A fitted model's guesses for possibly hypothetical materials:

Compound  Theory  Remark  Static dielectric constant
amorphous Sb56Sn26Si18 oxide  ML-r²SCAN  a learned potential made the glass  12.2
Al0.7Nb0.3Ox glass  ML-r²SCAN  a learned potential made the glass  12.7
Ge–Sb–Te–Se glass (68 at.% Ge, 4 at.% Sb, 9 at.% Te and 19 at.% Se)  ML-r²SCAN  a learned potential made the glass  24.6
HfSnOx glass (Hf:Sn = 55:45)  ML-r²SCAN  a learned potential made the glass  16.7
amorphous Ge14Sb47S39  ML-r²SCAN  a learned potential made the glass  24.8
Ti0.48Hf0.37Y0.15Ox glass  ML-r²SCAN  a learned potential made the glass  23.4
Hf0.49Al0.36In0.15Ox glass  ML-r²SCAN  a learned potential made the glass  15.1
Hf0.68Ti0.18La0.14Ox glass  ML-r²SCAN  a learned potential made the glass  21.3
amorphous Mo43Al35Hf22 oxide  ML-r²SCAN  a learned potential made the glass  11.7
amorphous Sn62Ni31Te7 oxide  ML-r²SCAN  a learned potential made the glass  14.5
InMgSiOx glass (In:Mg:Si = 83:11:6)  ML-r²SCAN  a learned potential made the glass  14.9
Hf-Si-O-N glass (cation ratio Hf:Si = 95:5, N/(N+O) = 0.32)  ML-r²SCAN  a learned potential made the glass  22.2
amorphous B49Ti31Si20 oxide  ML-r²SCAN  a learned potential made the glass  7.05
amorphous B50Si29Al21 oxynitride with 25% N  ML-r²SCAN  a learned potential made the glass  5.01
Al-La-Si-O-N glass (cation ratio Al:La:Si = 69:26:5, N/(N+O) = 0.5)  ML-r²SCAN  a learned potential made the glass  14.9
La-Zr-Hf-O-N glass (cation ratio La:Zr:Hf = 58:22:20, N/(N+O) = 0.47)  ML-r²SCAN  a learned potential made the glass  26.8